formula, space group, method, largest shear d [pC/N]
NaZnAsO4, P21, ML-DFT-r2SCAN, 12.3
LuSi3N5, P212121, ML-DFT-r2SCAN, 8.4
Al2TeS2, I41md, ML-r²SCAN+rVV10 and r²SCAN, 4.7
Be4Se3S, P-43m, ML-DFT-r2SCAN, 3.7
AuLaTeS, Cc, ML-DFT-r2SCAN, 27.7
bismuth nickel oxide (BiNiO3), R3, ML-r²SCAN+U and HSE06, 8.4
Cd4Se3S, P-43m, ML-DFT-r2SCAN, 10.1
MgCdZn2S4, I-42m, ML-DFT-r2SCAN, 7.1
hafnium titanate (HfTiO4), P21212, ML-DFT-r2SCAN, 4.8
SrLa2RuO6, R3, ML-DFT-r2SCAN, 21.2
Zr2Rh2GaSb, I-42d, ML-DFT-r2SCAN, 4.0
Al4Sb3As, I-42m, ML-r²SCAN+rVV10 and r²SCAN, 1.93
BaSnSi3O9, P-6c2, ML-DFT-r2SCAN, 1.99
RaB2O4, I41, ML-DFT-r2SCAN, 5.6
Ga2TeSe2, I41md, ML-r²SCAN+rVV10 and r²SCAN, 3.4
CoInTeO6, P312, ML-r²SCAN+U, 2.66
Mg2TeS, P-4m2, ML-DFT-r2SCAN, 9.6
AgCrS, Pca21, ML-DFT-r2SCAN, 13.2
Sr2CdSbAs, Cmc21, ML-r²SCAN+rVV10 and r²SCAN, 15.7
rubidium tetraiodozincate (Rb2ZnI4), P21, ML-r²SCAN+rVV10 and r²SCAN, 27.1
AgScSiSe4, I-4, ML-r²SCAN+rVV10 and r²SCAN, 17.5
Zn3MgS4, P3m1, ML-r²SCAN and HSE06, 6.8
Ag2HgGeS4, Pmn21, ML-DFT-r2SCAN, 23.2
Bi5TiNbWO15, C2, ML-DFT-r2SCAN, 50